Ag5Ba4Pt2 (P2/m, #10) by ML-r2SCAN => ωp 2.95 eV
HoMn6Zn6 (P6/mmm, #191) by ML-r2SCAN => bulk modulus K 83 GPa
As3Ni3Ru (Cmcm, #63) by ML-r²SCAN+rVV10 => formation energy -0.23 eV/atom
MoV/HfSiO4 stack, interfacial oxygen 7 nm⁻² by ML-r2SCAN (remark: a learned potential made the glass; this method failed a lab check) => effective work function 4.72 eV
bcc W(111) contact to α-ThSiO4(110), lattice match 2 by ML-r²SCAN+rVV10 with HSE06 band edges (remark: this method failed a lab check) => electron Schottky barrier 2.02 eV
Pr2Sb2O7Cl2 (C2/m) by ML-HSE06 => electronic contribution to the dielectric constant 3.91
BiO6Sb3 (R-3, #148) by ML-r2SCAN => formation energy -1.30 eV/atom
K(110) bonded to Mo-terminated MoC(0001) by ML-r²SCAN+rVV10 (remark: this method failed a lab check) => separation work 1.02 J/m^2
Os3Po2Ti (I4/mmm, #139) by ML-r²SCAN+D4 => predicted bandgap 0.00 eV
TiO2 (P21/c), Cr on Ti's site by ML-r²SCAN with HSE06 band edges (remark: further charges may be stable) => acceptor ionization energy (-/0) 1.73 eV
V (Fm-3m, #225), manganese dissolved at low concentration by ML-r2SCAN => solution enthalpy referenced to the pure solute element -0.33 eV
Ba0.5Pb0.5Hf0.25Ti0.75O3/CaHf0.5Ti0.5O3 interface, coherently strained to (001)-oriented Ba0.5Ca0.5HfO3 by an ML model of a dielectric-dependent hybrid+SOC (remark: this method failed a lab check) => VBO (Ba0.5Pb0.5Hf0.25Ti0.75O3 − CaHf0.5Ti0.5O3) 0.79 eV